According to ML-r2SCAN+rVV10 shifted to the HSE06 gap, monoclinic NaOH·H2O in C2/m, No. 12 has an α_direct at λ = 589 nm of 0.0 per μm. At the ML-r2SCAN+rVV10 level, ZrO2 (100) (P42/nmc) covered by Nb2GaC (0001) (P63/mmc) shows a shortest interatomic distance across the interface of 2.12 Å. At the ML-DFT (r2SCAN) level, Cs4Y4Sc3InSe4 in Pm shows a Fermi-surface rms average of vF of 2.32 ×10⁵ m/s. At the ML-r2SCAN+U level, LaMg2O6 in C2/c shows a net magnetization of 0.032 μB per atom. According to ML-hybrid DFT (HSE06), orthorhombic NbTaO5 (011) in Pnma, No. 62 (from the bulk band edges) has an electron affinity (EA) of 5.67 eV. At the ML-DFT (r2SCAN) level, rhombohedral CaIn2PPd7Pt in R3m, No. 160 shows a reflectivity (633 nm) of 59.5 %. At the ML-DFT (r2SCAN) level, orthorhombic ordered K0.5Rb0.5AmC2O6 in Pmc21, No. 26 shows a spin-orbit-corrected formation energy per atom of -2.21 eV per atom. At the ML-r2SCAN+rVV10 shifted to the HSE06 gap level, orthorhombic Zn2YTlTe5 in Cmc21, No. 36 shows a static electronic birefringence of 0.196. At the ML-DFT (r2SCAN) level, monoclinic Zn2PdF8 in C2/m, No. 12 shows a band-gap shift per unit pressure of 7 meV/GPa. At the ML-r2SCAN+rVV10 level, rhombohedral La3TiSb5 in R-3m, No. 166 shows a transverse sound velocity of 2.26 km/s. At the ML-DFT (r2SCAN) level, tetragonal LaZnIr3 in I4mm, No. 107 shows a reflectivity (633 nm) of 61.3 %. According to ML-DFT (r2SCAN), rhombohedral Sc4RhPt2 in R-3m, No. 166 has a reflectivity (450 nm) of 34.9 %. According to ML-r2SCAN+rVV10 shifted to the HSE06 gap, rhombohedral ordered K0.5Na0.5Li2ScCl6 in R-3, No. 148 has a constringence of 37.3. At the ML-r2SCAN+rVV10 with HSE06 band edges level, AlN (10-10) (P63mc) contacted by YRh2 (111) (Fd-3m) (remark: this method failed a lab check) shows a hole Schottky barrier of 2.80 eV. At the ML-r2SCAN shifted to the HSE06 gap level, AlScGeO5 in C2/c shows a 589 nm refractive index of 1.85. According to ML-DFT (r2SCAN), tetragonal Rh5Au2 in I4/mmm, No. 139 has an imaginary part of the dielectric constant due to interband transitions at 1.25 eV of 54.6. According to ML-DFT (r2SCAN), YRh3Ga2 in C2221 has a worst-axis resistivity scaling figure of merit ρ0 × λ of 31.2 ×10⁻¹⁶ Ω m². At the ML-r2SCAN shifted to the HSE06 gap level, monoclinic Fr2RbTlF4 in P2/m, No. 10 shows a long-wavelength refractive index of 1.65. At the ML-DFT (r2SCAN) level, TiRh3Sn2 in P-3m1 shows a reflectivity (550 nm) of 48.2 %. At the ML-r2SCAN shifted to the HSE06 gap level, Y3BaGaTe7 in P63 shows a long-wavelength refractive index of 2.89. According to ML-r2SCAN+rVV10, the Os (0001)/NaCl (001) interface (remark: this method failed a lab check) has a contact angle (CA) of 151 deg. According to ML-r2SCAN+rVV10, tetragonal Pb3BiS4 in I4/mmm, No. 139 has a maximum plasma energy ħω_p of 4.30 eV. At the ML-DFT (r2SCAN) level, La3Au9Al2 in Immm shows an imaginary part of the dielectric constant due to interband transitions at 0.5 eV of 92. At the ML-DFT (r2SCAN) level, triclinic Sr4Ca2W3N9 in P-1, No. 2 shows a r2SCAN band gap before spin-orbit correction of 1.01 eV. According to ML-DFT (r2SCAN), YRhPdGe2 in Pmm2 has an average volume per atom of 17.8 Å³ per atom. At the ML-hybrid DFT (HSE06) level, orthorhombic La3GaO6 in Cmc21, No. 36 shows a density of 6.16 g/cm³. At the ML-DFT (r2SCAN) level, tetragonal MnFe5Al2 in P-4m2, No. 115 shows an imaginary part of the dielectric constant due to interband transitions at 0.5 eV of 61. According to ML-r2SCAN+U+rVV10, triclinic CoH10P4O16 in P-1, No. 2 has an electron effective mass mn* (density of states) of 20.0 m₀. According to ML-DFT (r2SCAN), monoclinic La3Au4Ga2 in C2/m, No. 12 has a maximum plasma energy ħω_p of 3.93 eV. According to ML-DFT (r2SCAN), orthorhombic strontium metavanadate (SrV2O6) in Pbcn, No. 60 has an estimated smallest direct gap of 2.73 eV. At the ML-DFT (r2SCAN) level, tetragonal LaMgVGa2 in I-4m2, No. 119 shows a smallest intraband plasma frequency of 1.81 eV. At the ML-r2SCAN+rVV10 level, tetragonal germanium antimonide (GeSb) in P4/nbm, No. 125 shows an imaginary part of the dielectric constant due to interband transitions at 0.75 eV of 27.2.